At the ML-r2SCAN+D3 level, a-Ge26S58Sb16 (remark: a learned potential made the glass) shows a formation energy of -0.22 eV/atom.
At the ML-r2SCAN with HSE06 band edges level, a substitutional gallium impurity at the cadmium site in orthorhombic copper cadmium platinum oxide (CuCdPt2O6) (space group Cmmm) (remark: further charges may be stable) shows a transition level above valence band (+1/0) of 1.75 eV.
At the ML-r2SCAN level, the (10-17) surface of rhombohedral gold aluminum oxide (AuAl31O48) (space group R3) shows an ionization potential of 6.65 eV.
According to ML-HSE06, Na2Y12Nb3AlO29 (space group Cc) has a predicted band gap of 4.16 eV.
At the ML-r2SCAN, quasi-harmonic to first order level, cubic TiMo intermetallic (space group Pm-3m) shows a mean linear thermal expansion at 300 K by r2SCAN of 7.5 10⁻⁶/K.
At the ML-r2SCAN level, triclinic cerium molybdenum oxide (CeMo6O20) (space group P-1) shows a static dielectric constant of 28.1.
According to ML-r2SCAN with HSE06 band edges, interstitial hydrogen in cubic barium fluoride (space group Fm-3m) (remark: further charges may be stable) has a transition level above valence band (+1/0) of 5.65 eV.
According to ML-r2SCAN+rVV10 with HSE06 band edges, a substitutional nickel impurity at the zinc site in cubic Zn4TeO3 (space group P-43m) (remark: further charges may be stable) has a transition level above valence band (0/-1) of 1.45 eV.
According to ML-r2SCAN, the (10-11) surface of hexagonal MnAl3 intermetallic (space group P-6m2) has a surface energy of 1.31 J/m².
At the ML-r2SCAN level, Sr2AlTaO6 (space group R-3m) (at 300 K) shows an isotopically pure lattice thermal conductivity of 3.8 W/(m K).
At the ML-r2SCAN level, the (10-11) surface of rhombohedral platinum telluride (Pt8Te7) (space group R3m) shows a surface energy of 0.52 J/m².
According to ML-RPBE, the (110) surface of Nd2Co2Ge2C (space group C2/m) has an adsorption energy of CH3 by RPBE of 0.38 eV.
According to ML-r2SCAN+rVV10, 1L PbI2 supported on Cu (111) has a unrelaxed work of separation of 0.42 J/m².
At the ML-r2SCAN+rVV10 level, the (10-14) surface of rhombohedral indium oxide (space group R-3m) shows a surface energy of 0.80 J/m².
According to ML-r2SCAN, rhombohedral gadolinium indium gallium telluride (Gd3InGa2Te6) (space group R-3m) has a shear modulus of 19.1 GPa.
According to ML-r2SCAN, the (11-20) surface of rhombohedral calcium tin oxide (Ca3SnO) (space group R-3m) has an ionization potential of 1.90 eV.
At the ML-r2SCAN+rVV10 level, triclinic AlSb2Se2Cl4 (space group P-1) shows a hole mass of 1.23 m_e.
At the ML-r2SCAN level, monoclinic osmium zinc aluminum silicide (Os4ZnAl6Si) (space group P21) shows a hole mass of 0.63 m_e.
At the ML-r2SCAN with hybrid band edges level, a-Y0.7Nb0.3O1.8 deposited on GaN (remark: a learned potential made the glass; this method failed a lab check) shows an electron barrier of 1.21 eV.
At the ML-r2SCAN+rVV10 with HSE06 band edges level, trigonal MgBr2 (0001)/cubic HfO2 (111), fit 2 shows a valence offset (film less substrate) of -0.15 eV.
According to ML-HSE06, the (001) surface of triclinic nickel iron gallium oxide (NiFeGaO4) (space group P1) (from the bulk band edges) has an ionization potential of 6.94 eV.
At the ML-r2SCAN level, orthorhombic CaNiPtAl5 intermetallic (space group Imm2) shows a predicted band gap of 0.00 eV.
At the ML model of a dielectric-dependent hybrid with spin–orbit coupling level, the LaAl0.25Sc0.75O3/BaZr0.25Ti0.75O3 heterojunction on CaZrO3(001) (remark: this method failed a lab check) shows a hole barrier from the first layer into the second of -0.01 eV.
According to an ML model of a dielectric-dependent hybrid with spin–orbit coupling, the β-Al1.5Ga0.5O3/β-AlGaO3 heterojunction on β-AlIn0.25Ga0.75O3(010) (remark: this method failed a lab check) has a hole barrier from the first layer into the second of -0.13 eV.